Estimated by a model fitted to DFT

1. α-quartz SiO2 (P3221), Sr on Si's site next to interstitial H: ML-DFT-HSE06 (remark: shallow levels aren't counted) (1+/2+) double donor level above the valence band 0.33 eV
2. sphalerite zinc(II) selenide, (Sr_Zn + V_Se) complex: ML-predicted DFT-HSE06 (remark: shallow levels aren't counted) (2−/0) transition level above the valence band 2.38 eV
3. rhombohedral perovskite LAO, (Nb_Al + O_i) complex: ML-DFT-HSE06 (remark: shallow levels aren't counted) (2+/3+) triple donor level above the valence band 0.15 eV
4. 4H-silicon carbide, (O_C + Fe_i) complex: surrogate DFT-HSE06 (remark: shallow levels aren't counted) (2+/3+) triple donor level above the valence band 0.38 eV
5. monoclinic gallium(III) oxide, (V_Ga + O_i) complex: ML-predicted DFT-HSE06 (remark: shallow levels aren't counted) (0/1+) donor level above the valence band 1.58 eV
6. HfZrO4 (Pc), Ba on Hf's site next to Sc on Hf's site, an ordered alloy: ML-estimated DFT-HSE06 (remark: shallow levels aren't counted) (3−/1−) transition level above the valence band 1.85 eV
7. rutile SnO2, Sb substituting for Sn adjacent to Re substituting for Sn: ML-estimated DFT-HSE06 (remark: shallow levels aren't counted) (3+/4+) transition level above the valence band 1.34 eV
8. cubic BAs, Zn substituting for B adjacent to Si substituting for As: ML-estimated DFT-HSE06 (remark: shallow levels aren't counted) (2−/0) transition level above the valence band 0.94 eV
9. silicon-I, (Bi_Si + Li_i) complex: surrogate DFT-HSE06 (remark: shallow levels aren't counted) (0/1+) donor level above the valence band 0.94 eV
10. h-boron nitride (P63/mmc), (N_B + Nb_B) complex: surrogate DFT-HSE06 (remark: shallow levels aren't counted) (1−/0) acceptor level above the valence band 4.38 eV
11. A-lanthana, (Cl_O + O_i) complex: ML-DFT-HSE06 (remark: shallow levels aren't counted) (1−/1+) transition level above the valence band 1.95 eV
12. InGaZnO4 (P2/m), Fe on In's site next to interstitial Na, an ordered alloy: ML-DFT-HSE06 (remark: shallow levels aren't counted) (1+/2+) double donor level above the valence band 0.02 eV
13. theta-aluminum oxide, (Al_O + Li_i) complex: ML-predicted DFT-HSE06 (remark: shallow levels aren't counted) (4+/6+) transition level above the valence band 1.52 eV
14. zinc-blende cadmium telluride (F-43m), (Cr_i + O_i) complex: ML-DFT-HSE06 (remark: shallow levels aren't counted) (0/1+) donor level above the valence band 0.97 eV
15. zinc-blende GaSb (F-43m), vacancy of Ga next to interstitial Cu: estimated DFT-HSE06 (remark: shallow levels aren't counted) (2−/1−) double acceptor level above the valence band 0.16 eV
16. m-hafnia, (As_Hf + Sr_Hf) complex: ML-DFT-HSE06 (remark: shallow levels aren't counted) (1+/2+) double donor level above the valence band 0.28 eV